# Approximate values from a learned model for real and hypothetical materials (not first-principles results)

According to ML-HSE06 + SOC, Si0.9375Ge0.0625/In0.5625Al0.4375As on Zn0.625Cd0.375Se(001) (remark: this method failed a lab check) has a valence band offset (Si0.9375Ge0.0625 relative to In0.5625Al0.4375As) of 0.24 eV.
According to ML-HSE06 + SOC, an In0.5625Al0.0625Ga0.375As/In0.3125Ga0.6875As0.6875Sb0.3125 heterostructure (substrate: GaSb(001)) (remark: this method failed a lab check) has a valence band offset (In0.5625Al0.0625Ga0.375As relative to In0.3125Ga0.6875As0.6875Sb0.3125) of -0.26 eV.
At the ML-HSE06 + SOC level, an Al0.75Ga0.25As0.5P0.5/InAlAs (In fraction 0.375) heterostructure (substrate: GaAs(001)) (remark: this method failed a lab check) shows a valence band offset (Al0.75Ga0.25As0.5P0.5 relative to In0.375Al0.625As) of -0.39 eV.
At the ML-HSE06 + SOC level, a Ge/SiGe (Ge fraction 0.46875) heterostructure (substrate: Si0.75Ge0.25(110)) (remark: this method failed a lab check) shows a valence band offset (Ge relative to Si0.53125Ge0.46875) of 0.58 eV.